A fitted model's guesses for possibly hypothetical materials (not simulated directly)

Ag2 O3 S1 (P21/c), Nd dopant on an Ag site; ML-HSE (remark: further charges may be stable; 4f levels left out); ε(+1/0) − Ev: 2.02 eV
Co7 Ga12 Te2 (P1); ML-r²SCAN; predicted Eg: 0.00 eV
Ge4 Mg3 Sc3 Se6 Sr3 Te9 (Cmcm); ML-HSE; predicted Eg: 0.00 eV
Mn3 Se16 Ta8(001) slab (Pmna); ML-r²SCAN+rVV10; workfunction: 4.73 eV
Ge1 Li2 S3 (Cmc21), Sb dopant on a Ge site, growth conditions most conducive to defect formation; ML-r²SCAN with HSE06 band edges (remark: further charges may be stable); defect formation energy E^f for a mid-gap Fermi level: 1.11 eV
Er1 Pd2 Si1(101) slab (Pnma); ML-RPBE; H adsorption energy (RPBE): -0.43 eV
BiAlO3/NaTa0.5Sb0.5O3 on KNbO3(001); an ML model of a dielectric-dependent hybrid+SOC (remark: this method failed a lab check); valence band discontinuity ΔEv (positive if higher in the first layer): 0.96 eV
Si0.42B0.3Mg0.19Ti0.09O1.66 glass; ML-r²SCAN (remark: a learned potential made the glass); DC dielectric constant: 5.64
Cu5 Ga3 Mg2 Sc6(131) slab (Amm2); ML-r²SCAN; workfunction: 3.80 eV
KNbO3/CaZrO3 on BaSnO3(001); an ML model of a dielectric-dependent hybrid+SOC (remark: this method failed a lab check); valence band discontinuity ΔEv (positive if higher in the first layer): 0.71 eV
film of cubic LiCl(100) on tetragonal ZnCN2(110); ML-r²SCAN+rVV10 (remark: this method failed a lab check); interface separation energy: 0.30 J/m2
orthorhombic ScAlO3(110) with a B2 SmRh(110) overlayer; ML-r²SCAN+rVV10 with HSE06 band edges (remark: this method failed a lab check; 4f levels left out); n-type SBH: 2.31 eV
I2 Nb1 Te2 (C2/m); ML-r²SCAN+rVV10; hole eff. mass: 1.56 m₀
As16 Ba7 Ge1 Mg16 (P21); ML-r²SCAN and r²SCAN+rVV10; high-frequency dielectric constant: 8.4
amorphous Si17Ge15Se68; ML-r²SCAN+rVV10 (remark: a learned potential made the glass); density (d): 3.64 g/cm^3
YRh/SiGe(001) metal-semiconductor junction; ML-r²SCAN; interface energy: -0.25 J/m2
Cs2 O3 S1 (P21/c); ML-r²SCAN (remark: without LO-TO splitting); highest Γ-point phonon frequency: 1001 cm^-1
Cs2RuF8 (C2/m), (20-1) surface, from the bulk band edges; ML-r²SCAN; IP: 7.48 eV
Li1 O6 Pr2 Ta1 (P21/c), Li/Ta site exchange, charge: 0; ML-r²SCAN; formation energy of a pair of neighbouring anti-site defects: 1.60 eV
B1 Be1 Bi1 O6 Si1 (Pca21); ML-r²SCAN; high-frequency dielectric constant: 3.83
Ca6 Sn1 Te8 (Fm-3m); ML-HSE; formation enthalpy: -1.47 eV atom⁻¹
Br6 Ca3 O1 (P-3); ML-r²SCAN; average linear thermal expansion coefficient at 300 K: 24.5 ×10⁻⁶ K⁻¹
Al35 N36 Sc1(11-20) slab (P3m1); ML-r²SCAN; IP: 5.53 eV
Al0.5625Ga0.4375As/AlAs0.125Sb0.875 on AlP0.4375Sb0.5625(001); ML-HSE06+SOC (remark: this method failed a lab check); conduction band discontinuity ΔEc (positive if higher in the second layer): 0.12 eV